Estimated by a model fitted to DFT

We ran ML-r²SCAN+rVV10 on B2 VTc(110) with a cubic YB12(110) overlayer and found that its work of separation W_sep is 5.37 J/m². We ran ML-r²SCAN+rVV10 on I4/mmm MoSi2(110) on Cmcm NbB(010) and found that its work of separation W_sep is 4.59 J/m². When orthorhombic Ag2GeO3(010) with an orthorhombic FeSe2(010) overlayer is calculated with ML-r²SCAN+rVV10, the work of separation W_sep is 1.33 J/m². When cubic GaAs(110) with a pyrite-type CuS2(100) overlayer is calculated with ML-r²SCAN+rVV10 (remark: this method failed a lab check: work of separation), the work of separation W_sep is 0.63 J/m².